# Estimates from a network trained on simulations for possibly hypothetical materials (not calculations)

We ran ML-HSE06 on BaMn₂F₁₀ (space group #5) and found that its electronic permittivity is 2.44. When the (110) surface of ZnAlSbTe (space group I212121) (from the bulk band edges) is calculated with ML-HSE06, the ionization potential is 5.30 eV. When MoNi₄ on ZnS(001) is calculated with ML-r2SCAN, the interface energy is 1.33 J/m². We ran ML-r2SCAN with HSE06's shift on melt-quenched amorphous germanium-silicon-selenium (7 at.% Ge, 29 at.% Si and 64 at.% Se) (remark: a learned potential made the glass; this method failed a lab check) and found that its predicted Tauc gap is 2.22 eV. We ran an ML model of a dielectric-dependent hybrid + SOC on CaZrO3/KNbO3 on KTaO3(001) (remark: this method failed a lab check) and found that its electron barrier from the first layer into the second is -2.83 eV. We ran ML-r2SCAN on HfLu on amorphous ZrO2 (remark: a learned potential made the glass) and found that its unrelaxed work of separation is 4.64 J/m². When In0.1875Al0.25Ga0.5625As0.375P0.625/GaAs on Si0.25Ge0.75(001) is calculated with ML-HSE06 + SOC (remark: this method failed a lab check), the electron barrier from the first layer into the second is -0.23 eV. We ran ML-HSE06 on Ca₄As₂O (space group #139) and found that its electronic permittivity is 6.74. When F on O's site in Rb4PdSi2O7 (space group P-1) (in the growth that favours it most) is calculated with ML-r2SCAN with HSE06 band edges (remark: further charges may be stable), the formation energy with Fermi level in mid gap is 1.59 eV. When Ba₂Ca₃Cu₅Te₁₀ (space group #2) is calculated with ML-HSE06, the predicted band gap is 0.00 eV. We ran ML-DD-RSH-CAM on N_S in MgS (space group #216) (remark: further charges may be stable) and found that its transition level above valence band (0/-1) is 2.14 eV. We ran ML-r2SCAN+rVV10 on Cs₂CeI₄F₂ (space group #12) and found that its predicted band gap is 0.91 eV.